Estimates, from a fitted model

Table. ML-estimated band gap [eV].
ZnW0.3Mo0.7O4 | 3.48
Ag2CdGeSe4 | 1.42
YbYSe3 | 1.50
NaInGeS4 | 2.98
Nb0.85Ta0.15FeO4 | 1.95
In3Cu2SbS2I12 | 1.72
Ba0.7Cd0.3F2 | 7.32
Na0.76Li0.24AsSe2 | 1.71
Ba0.8Sr0.2O | 4.11
NbAgSe3 | 0.54
K2Tl2SiAs4 | 1.04
La1.2Bi0.8S3 | 1.22
Ce3HfO8 [Fm-3m, cubic] | 3.03
Li8Pr3Mo2Cl3O13 | 3.67
La2S2.55O0.45 | 2.87
Ba6Y2Ru4O17 | 0.83
Pb0.32Fe0.08Ca0.3Sr0.3MoO4 [I41/a, tetragonal] | 2.69
Cs2KBi0.41Sb0.59Br6 | 2.38
AlCsSe2 | 3.70
CaTe4Ga2 | 1.01
Sr4Ag2B13O20F9 | 4.59
Rb2EuNb2S11 | 1.54
Hg2Ge2Sb2Se3 | 0.75
CsNd3YTa3O14 | 4.26
SrHgSSe | 1.82
Hf0.206Sn0.824Te | 0.27
ordered ZnSe0.125S0.875 | 3.31
Sr2Ag2ZrSe5 | 1.32
NaLaBa7B4S15 | 3.23
RbSbP2S6 | 2.85
GeI0.2N3Br1.8 | 3.14
CsNa5S3 | 3.03